We used a machine-learned model to estimate what the named method would give for every value below; these are not calculations or measurements. Some random noise has been added.

The ML-estimated r2SCAN number for the relaxed adhesion energy (work per area to split the interface, minimized over which surface keeps the impurity) of the Al(111)/VB(101) (CrB structure) interface with an amount of Cl equivalent to 1/3 ML (remark: not checked against measurements) is 1.0 J/m².
The ML-estimated r2SCAN result for the minimum segregation energy (interface minus semiconductor interior, at the most favourable site) of As occupying one Si site located at the SiGe(001)/Be boundary (remark: an idealized interface) is -1.16 eV.
With ML-estimated HSE06, the pairwise binding energy for TiO2 (P42/mnm) containing an extra F atom between lattice sites and the Pt_i defect as nearest neighbours (remark: all defects neutral) is 3.5 eV.
System: silicon with the Cl interstitial sitting right next to one Te atom in place of a host Si atom; functional: ML-estimated HSE06; pair binding strength (energy by which the neutral pair lies below its separate neutral constituents): about 0.29 eV.
Within the ML-estimated HSE06 approximation, the pair stabilization energy (energy saved by combining two neutral defects into a neutral complex) for Si occupying one Te site paired with one F atom in an interstitial position at nearest-neighbour distance in ZnTe (F-43m) takes the value 2.0 eV.
The ML-estimated r2SCAN value of the segregation energy (energy change on moving the dopant from inside the semiconductor to its most stable interface site) for an interface between Be (hcp) and SiGe(001) containing C occupying one Si site (remark: an idealized interface) is -0.4 eV.
[ML-estimated HSE06] The total binding energy (neutral cluster relative to all its separate neutral parts, positive if bound) for the Si3PV cluster in germanium is about 1.4 eV.
